Estimates from a network trained on simulations for possibly hypothetical materials (not simulated directly)

compound  space group  theory  result
Ag6Zn6Ga  Immm  ML-DFT (r2SCAN)  root-mean-square Fermi velocity 9 ×10⁵ m/s
CuSn(SeO3)2  P21/c  ML-DFT (r2SCAN)  tensile modulus 66 GPa
Zr<sub>4</sub>NC<sub>2</sub>  Cmcm, #63  ML-DFT (r2SCAN)  ε″ (interband, 2 eV) 13
Gd<sub>4</sub>Zr<sub>9</sub>Te<sub>2</sub>Se<sub>16</sub>O<sub>12</sub>  Immm, #71  ML-DFT (r2SCAN)  tensile modulus 90 GPa
Cs2KNp2S7  P4/mbm  ML-r2SCAN+rVV10  net magnetization 0.12 T
Ca<sub>3</sub>Ni<sub>2</sub>As<sub>3</sub>  Cmcm, #63  ML-DFT (r2SCAN)  largest intraband plasma frequency 3.3 eV
Sn3SeS3  P21/m  ML-r2SCAN+rVV10  phonon free energy at 298 K -38 meV/atom
HoSbTeO<sub>6</sub>  P-31c, #163  ML-r2SCAN+U  phonon free energy at 200 K 51 meV/atom
Ba<sub>2</sub>Al  P4/mmm, #123  ML-DFT (r2SCAN)  ε″ (interband, 0.75 eV) 30
Mn<sub>2</sub>HgO<sub>2</sub>IBr  P-1, #2  ML-r2SCAN + spin-orbit coupling  hole-band spin splitting 0.0 meV
SrCuGe3  P1  ML-DFT (r2SCAN)  theoretical density 5.9 g/cm³
Ruddlesden-Popper Ba<sub>2</sub>ZrS<sub>4</sub>(001)/tetragonal AlInP<sub>2</sub>(100) [zincblende (110)] heterointerface  -  ML-r2SCAN+rVV10 with HSE06 band edges  conduction band offset ΔE<sub>c</sub> (positive if lower in the substrate) -1.8 eV
AgZn<sub>2</sub>(PO<sub>4</sub>)<sub>2</sub>  P2<sub>1</sub>/c, #14  ML-r2SCAN shifted to the HSE06 gap  limiting efficiency of a 0.5-micrometre-thick solar cell based on the direct absorption spectrum 16 %
Li<sub>2</sub>Sn<sub>2</sub>Se<sub>3</sub>  C2/m, #12  ML-DFT (r2SCAN)  phonon free energy at 50 K 26 meV/atom
Ba<sub>4</sub>RaCuW<sub>2</sub>O<sub>12</sub>  Pm, #6  ML-r2SCAN+U  largest local moment 0.7 Bohr magnetons
Cu<sub>2</sub>MnGa  F-43m, #216  ML-DFT (r2SCAN)  universal anisotropy index A^U 11